Surrogate-model predictions

Crystal & Space group & Case & Method & Remark & Result \\
\hline
4H-SiC & P63mc & B on C's site next to Mg on C's site & surrogate HSE06 hybrid DFT & - & binding energy (positive if they attract) (B_C(-1) + Mg_C(-2) → B_C–Mg_C(-3)) -0.91 eV \\
zinc-blende GaAs & F-43m & Si on As's site next to Te on As's site & estimated HSE06 hybrid DFT & - & binding energy (positive if they attract) (Fermi level at the valence band's top) 0.28 eV \\
wurtzite GaN & P63mc & O on N's site next to interstitial Li & ML-estimated HSE06 hybrid DFT & - & binding energy (positive if they attract) (between neutral defects) -0.33 eV \\
Ge & - & $\mathrm{N_{i}}$–$\mathrm{C_{Ge}}$ pair & ML-estimated HSE06 hybrid DFT & shallow levels aren't counted & transition level above valence band (0/-1) 0.57 eV \\
HfO2 & Pca21 & Si on Hf's site next to interstitial Be & estimated HSE06 hybrid DFT & - & binding energy (positive if they attract) (Fermi level at mid-gap) 1.18 eV \\
alpha-Al$_2$O$_3$ & R-3c & $\mathrm{Cr_{i}}$–$\mathrm{Sn_{Al}}$ pair & ML-HSE06 hybrid DFT & shallow levels aren't counted & transition level above valence band (-1/-2) 7.75 eV \\
monoclinic Ga$_2$O$_3$ & C2/m & interstitial Pd ($\mathrm{Pd_{i}}$) diffusion, β-phase, q=+3 & ML-HSE06 hybrid DFT & - & migration barrier 0.9 eV \\
monoclinic ZrO$_2$ & - & $\mathrm{Y_{Zr}}$–$\mathrm{S_{O}}$ pair & ML-predicted HSE06 hybrid DFT & - & binding energy (positive if they attract) (S_O(+6) + Y_Zr(+1) → S_O–Y_Zr(+7)) 1.12 eV \\